# Predictions of a model fitted to DFT for materials that may not exist (not simulated directly)

* Si6Ni5Ge6Pd5 in P-3m1: ML-r²SCAN predicted band-gap energy 0.0 eV